Machine-learning estimates, not calculations

Compound	Space group	System	Method	Remark	Result
wurtzite GaN	P63mc	Sc on Ga's site next to interstitial Co	surrogate HSE06	shallow levels aren't counted	charge-state transition level (3+/2+) referenced to the VBM 0.1 eV
cubic Sc₂O₃	Ia3̄, cubic	silver-on-scandium substitution next to a manganese interstitial defect (Ag_Sc–Mnᵢ)	surrogate HSE06	shallow levels aren't counted	charge-state transition level (+/0) referenced to the VBM 2.38 eV
4H-SiC	-	bromine-on-silicon substitution next to a palladium-on-carbon substitution (Br_Si–Pd_C)	surrogate HSE06	shallow levels aren't counted	charge-state transition level (+/0) referenced to the VBM 1.75 eV
monoclinic HfO₂	P2₁/c, monoclinic	niobium-on-hafnium substitution next to a niobium-on-hafnium substitution (Nb_Hf–Nb_Hf)	ML-predicted HSE06	-	binding energy E_b (> 0 is attractive) for (Nb_Hf-Nb_Hf)• from Nb_Hf× + Nb_Hf• 0.11 eV
CuAu-I ordered In₀.₅Ga₀.₅As	-	chlorine-on-arsenic substitution next to a lanthanum-on-gallium substitution (Cl_As–La_Ga), compositionally ordered alloy	ML-estimated HSE06	shallow levels aren't counted	charge-state transition level (2+/+) referenced to the VBM 0.49 eV
InGaZnO₄	P2/m, monoclinic	hafnium-on-gallium substitution next to a hydrogen interstitial defect (Hf_Ga–Hᵢ), compositionally ordered alloy	ML-predicted HSE06	-	binding energy E_b (> 0 is attractive) for neutral defects -0.14 eV
baddeleyite (ZrO₂)	-	boron-on-zirconium substitution next to a hafnium-on-zirconium substitution (B_Zr–Hf_Zr)	estimated HSE06	-	binding energy E_b (> 0 is attractive) for (B_Zr-Hf_Zr)•• from B_Zr•• + Hf_Zr× 0.01 eV
B1 MgO	-	hafnium-on-magnesium substitution next to a magnesium vacancy (Hf_Mg–V_Mg)	ML-predicted HSE06	-	binding energy E_b (> 0 is attractive) for (Hf_Mg-V_Mg)′′ from Hf_Mg× + V_Mg′′ 0.45 eV